Surrogate-model predictions

Ta(110) deposited on anti-anatase-type Mo2N(001); surrogate r2SCAN+rVV10 (remark: this method has passed no lab check, and failed one on pairs that react); interfacial work of separation 4.5 J m⁻²
Fm-3m InTe(111) on P63/mmc Cd(0001); surrogate r2SCAN+rVV10; interfacial work of separation 0.77 J m⁻²